Estimates for ideal, clean interfaces

1. Hf3Si2(110) grown on Ge(111): ML-predicted r2SCAN+rVV10 (remark: this method failed a lab check: work of separation) ideal work of separation 3.13 J/m2
2. LiTl(100) grown on RuO2(100): ML-predicted r2SCAN+rVV10 ideal work of separation 2.51 J/m2
3. CaNb2O6(100) grown on As2Te3(001): ML-predicted r2SCAN+rVV10 ideal work of separation 0.37 J/m2
4. Ba3TiS5(001) grown on CuGaO2(01-12): ML-predicted r2SCAN+rVV10 ideal work of separation 0.95 J/m2
5. YZn(110) grown on YNiSb(110): ML-predicted r2SCAN+rVV10 (remark: this method failed a lab check: work of separation) ideal work of separation 2.23 J/m2
6. NbIr3(100) grown on ThIr5(0001): ML-predicted r2SCAN+rVV10 ideal work of separation 6.02 J/m2
7. TbMg(111) grown on NiSb2(010): ML-predicted r2SCAN+rVV10 ideal work of separation 2.47 J/m2
8. ZrS2(0001) grown on Li2ZrF6(10-11): ML-predicted r2SCAN+rVV10 ideal work of separation 0.16 J/m2
9. Pnma TiSi(110) on I23 Bi12GeO20(110): ML-predicted r2SCAN+rVV10 (remark: this method failed a lab check: work of separation) ideal work of separation 1.89 J/m2
10. Pnnm Pd2B(110) on P63/mmc Ti2GaC(10-10): ML-predicted r2SCAN+rVV10 ideal work of separation 2.52 J/m2
11. P63/mmc MnAs(10-10) on Fm-3m Co2FeAl(100): ML-predicted r2SCAN+rVV10 ideal work of separation 2.85 J/m2
12. tetragonal MoO2(100) grown on CoPt(100): ML-predicted r2SCAN+rVV10 ideal work of separation 1.99 J/m2